According to ML-r2SCAN+rVV10, the (100) surface of S2O5 [P21/c] has a VBM depth below vacuum of 8.62 eV.